Machine-learning estimates, not calculations

ML-r2SCAN+rVV10 gives Pnnm NiSb2(101) deposited on Fm-3m InTe(110) a work of separation of 0.9 J m-2. ML-r2SCAN+rVV10 gives I4/mcm Ta2B(001) deposited on I-42m Cu2ZnSiTe4(001) (remark: this method failed a lab check: work of separation) a work of separation of 3 J m-2. ML-r2SCAN+rVV10 predicts that P6_3/mmc Cr2AlC(0001) deposited on P4_2/mnm RuO2(100) has a work of separation of 4.4 J m-2. ML-r2SCAN+rVV10 gives P6_3/mmc AlTi4N3(0001) deposited on P6_3/mmc PdTe(0001) a work of separation of 3.6 J m-2. ML-r2SCAN+rVV10 gives Fd-3m Ca2Nb2O7(110) deposited on Pnma YAlO3(001) a work of separation of 0.9 J m-2. ML-r2SCAN+rVV10 predicts that Im-3m V(110) on Pm-3m YPd3(100) has a work of separation of 4.5 J m-2. ML-r2SCAN+rVV10 gives I4/m Zr5Te4(100) deposited on P-4m2 Si3Ge(112) [diamond structure (110)] (remark: this method failed a lab check: work of separation) a work of separation of 1.4 J m-2. ML-r2SCAN+rVV10 gives P-31c Ti3O(0001) deposited on Cmcm HfSi2(010) a work of separation of 5.2 J m-2. ML-r2SCAN+rVV10 gives C2/m HgCdO2(100) deposited on C2/m MgV2O6(001) a work of separation of 0.7 J m-2. ML-r2SCAN+rVV10 gives R-3m RbLuSe2(0001) deposited on Fm-3m Li2Se(111) a work of separation of 0.3 J m-2. ML-r2SCAN+rVV10 gives Pa-3 PdAs2(111) deposited on P6_3/mmc Re(0001) a work of separation of 3.3 J m-2. ML-r2SCAN+rVV10 predicts that P6_3/mmc Ti(10-10) deposited on R-3m NaInS2(10-14) (remark: this method failed a lab check: work of separation) has a work of separation of 2.7 J m-2. ML-r2SCAN+rVV10 gives R-3 Pd20Te7(11-20) on Pnma ZrGe(001) a work of separation of 2.7 J m-2. ML-r2SCAN+rVV10 predicts that Fm-3m Cu(110) deposited on Fm-3m InTe(111) has a work of separation of 1.6 J m-2. ML-r2SCAN+rVV10 gives P4/nmm LaOF(101) deposited on R-3m Ba2PCl(01-12) a work of separation of 0.3 J m-2. ML-r2SCAN+rVV10 predicts that P6_3/mmc Pt2Si3(0001) deposited on P4_12_12 SiO2(001) (remark: this method failed a lab check: work of separation) has a work of separation of 2 J m-2. ML-r2SCAN+rVV10 predicts that Pm-3m CoGa(111) deposited on P6_3/mmc Ta2GaC(0001) has a work of separation of 5.1 J m-2. ML-r2SCAN+rVV10 gives Im-3m Li(110) deposited on P6_3/mmc Hf(10-10) a work of separation of 1.8 J m-2. ML-r2SCAN+rVV10 gives P2_1/m Pt6Si5(001) deposited on P-3m1 Ag2F(10-10) a work of separation of 1.9 J m-2. ML-r2SCAN+rVV10 predicts that Pm-3m Pd3Sn(110) on Pm-3m ScAl3(110) has a work of separation of 4.4 J m-2. ML-r2SCAN+rVV10 gives P6/mmm ThIr5(10-10) deposited on C2/m NbAs2(20-1) a work of separation of 3.3 J m-2. ML-r2SCAN+rVV10 gives Pm-3m ThRh3(100) deposited on Pm-3m Pd3Sn(111) a work of separation of 3.4 J m-2. ML-r2SCAN+rVV10 gives P2_1/m TaSe3(001) deposited on Ia-3d Y3Al5O12(110) (remark: this method failed a lab check: work of separation) a work of separation of 0.8 J m-2. ML-r2SCAN+rVV10 gives P2_1/c As2S3(010) deposited on I-42d AgInS2(110) a work of separation of 0.3 J m-2. ML-r2SCAN+rVV10 predicts that F-43m CuI(100) deposited on R-3m RbLaO2(10-14) has a work of separation of 0.5 J m-2. ML-r2SCAN+rVV10 gives Ce(111) in contact with Co-terminated CoSi(111) (FeSi structure) (remark: this method has passed no lab check, and failed one on pairs that react) a work of separation of 3.3 J m-2. ML-r2SCAN+rVV10 predicts that Pnma Ni3B(001) on Pmn21 WTe2(001) has a work of separation of 1.4 J m-2. ML-r2SCAN+rVV10 gives P63/mmc BN(0001) on Fm-3m RbF(100) a work of separation of 0.3 J m-2. ML-r2SCAN+rVV10 gives P6_3/mmc Ta3AlC2(0001) deposited on P6_3/mmc MoS2(0001) (remark: this method failed a lab check: work of separation) a work of separation of 2.2 J m-2. ML-r2SCAN+rVV10 gives I4/mcm Ta2Ni(211) on P21/m TaS3(10-1) a work of separation of 2.7 J m-2. ML-r2SCAN+rVV10 gives Fm-3m NiSi2(110) deposited on Fm-3m PtIn2(110) a work of separation of 1.9 J m-2. ML-r2SCAN+rVV10 predicts that P6/mmm SrPd5(10-10) deposited on P6/mmm YbSi2(11-21) has a work of separation of 4.3 J m-2.